Estimates for ideal, clean interfaces

Compound, Method, Remark, Work of separation [J/m²]
cubic Ba3SnO (100) on cubic BaF2 (111), surrogate r2SCAN+rVV10, this method failed a lab check: work of separation, 0.64
cubic Ta (110) on cubic TaIr3 (111), surrogate r2SCAN+rVV10, -, 5.67
orthorhombic TiSi (001) on tetragonal Sn (100), surrogate r2SCAN+rVV10, -, 1.71
cubic AcH2 (111) on orthorhombic PdSi (011), surrogate r2SCAN+rVV10, -, 2
monoclinic TaSb2 (10-1) on cubic HfMo2 (100), surrogate r2SCAN+rVV10, -, 2.97
P4/mbm Mo3B2(110) on F-43m HoNiSb(110), surrogate r2SCAN+rVV10, this method failed a lab check: work of separation, 3.44
tetragonal TaNi2 (001) on hexagonal Nb5N6 (0001), surrogate r2SCAN+rVV10, -, 2.44
cubic Li (110) on hexagonal YSi2 (11-20), surrogate r2SCAN+rVV10, -, 1.5
Os(0001) on Mg-ended MgB2(0001) (aluminium diboride structure), surrogate r2SCAN+rVV10, "this method has passed no lab check, and failed one on pairs that react", 3.61
I41/a BaAu2O4(100) on Pmn21 Cu3PSe4(110), surrogate r2SCAN+rVV10, -, 1.36
cubic HfIr3 (100) on cubic NdSb (100), surrogate r2SCAN+rVV10, -, 3.25
hexagonal Cr2AlC (0001) on monoclinic BiSe2 (100), surrogate r2SCAN+rVV10, this method failed a lab check: work of separation, 3.07
cubic GeTe (100) on tetragonal OsAl2 (001), surrogate r2SCAN+rVV10, -, 1.36
Fm-3m KCl(100) on F-43m AlSb(110), surrogate r2SCAN+rVV10, -, 0.2
Pb (111) on TiSi2 (010) (C54 structure), surrogate r2SCAN+rVV10, "this method has passed no lab check, and failed one on pairs that react", 1.26
cubic CuCl (100) on orthorhombic SiS2 (010), surrogate r2SCAN+rVV10, -, 0.4
cubic TiC (100) on rhombohedral BaSnF6 (01-12), surrogate r2SCAN+rVV10, this method failed a lab check: work of separation, 0.73
P-3m1 Sm2O2S(01-11) on P4/nmm SnO(001), surrogate r2SCAN+rVV10, -, 0.36
cubic YB6 (110) on tetragonal InGaP2 (112) [zincblende (110)], surrogate r2SCAN+rVV10, this method failed a lab check: work of separation, 1.89
Pt3Sn(111) on OsO2(110) (rutile structure), surrogate r2SCAN+rVV10, "this method has passed no lab check, and failed one on pairs that react", 2.11
Pm-3m SrTl(100) on P-3m1 Ag2F(01-11), surrogate r2SCAN+rVV10, -, 2.72
tetragonal CoPt (001) on cubic Ba3SnO (110), surrogate r2SCAN+rVV10, -, 1.3
cubic LiZn (110) on trigonal HfS2 (0001), surrogate r2SCAN+rVV10, this method failed a lab check: work of separation, 0.89
cubic DyNiSb (110) on trigonal MgCl2 (0001), surrogate r2SCAN+rVV10, -, 0.35
P6/mmm SrAg5(0001) on Pm-3m PrB6(111), surrogate r2SCAN+rVV10, -, 1.63
cubic NdZn (100) on rhombohedral NaN3 (01-12), surrogate r2SCAN+rVV10, this method failed a lab check: work of separation, 1.04
Pm-3m K3AuO(100) on Fm-3m Rb2TeCl6(100), surrogate r2SCAN+rVV10, -, 0.56
cubic TbN (100) on hexagonal CaAgP (10-10), surrogate r2SCAN+rVV10, -, 1.28
TiAl (101) on ZrSiO4 (101) (zircon type), surrogate r2SCAN+rVV10, this method failed a lab check: a work of adhesion's change between two substrates, 1.73
cubic BeSe (110) on cubic KHgF3 (110), surrogate r2SCAN+rVV10, -, 1.99
cubic TiIr3 (100) on rhombohedral Ti8C5 (01-12), surrogate r2SCAN+rVV10, -, 4.84
cubic PdGa (110) on orthorhombic GeAsSe (001), surrogate r2SCAN+rVV10, this method failed a lab check: work of separation, 0.88